Rough figures, taken from calculations and perturbed at random.

The Em along [0 0 1] that approximate DFT (r2SCAN) assigns to Ti migration by the interstitial mechanism in HfSiO4 (I41/amd, zircon-type, charge +4) (remark: r2SCAN's barrier changed by +0.55 eV from the smaller supercell to the larger, so it may not be converged in the cell's size) is 0.90 eV.
For the Em in the (0 0 1) plane for As migration by the interstitial mechanism in WSe2 (P63/mmc, bulk 2H, charge 0, unpaired electrons: 1), the approximate DFT (r2SCAN) value is about 0.6 eV.
Q: What is the approximate hybrid DFT (HSE06) Em (3D) for Zn diffusing interstitially in cuprite Cu2O (Pn-3m, net charge 0)? A: 1.1 eV.
For O diffusing interstitially in zinc blende AlAs (F-43m, doubly negative), the Em (3D) at the approximate hybrid DFT (HSE06) level of theory is 2.6 eV.
This section concerns N diffusing interstitially in diamond-cubic Si (Fd-3m, singly negative), whose Em (3D) in approximate DFT (r2SCAN) is 0.89 eV.
The approximate DFT (r2SCAN) prediction for the Em in the (0 0 1) plane of Be migration by the vacancy mechanism in La2O3 (P-3m1, hexagonal, on La's site, paired with a vacancy of La, charge -4) (remark: The guest and the vacancy have formal charges of one sign, so they may repel, and be kept together only by the definition) is about 0.38 eV.
Result for Zr diffusing interstitially in 4H-SiC (P6_3mc, net charge +4), approximate DFT (r2SCAN) level, Em in the (0 0 1) plane: about 2.0 eV.
Next is Cr diffusing interstitially in zinc blende CdTe (F-43m, singly positive, unpaired electrons: 5) (remark: The lowest form's or the saddle's largest moves, in the smaller cell and then in HSE06, add up to over 0.8 Å, so HSE06's value is less sure), where approximate DFT (r2SCAN) puts the Em (3D) at 0.27 eV.
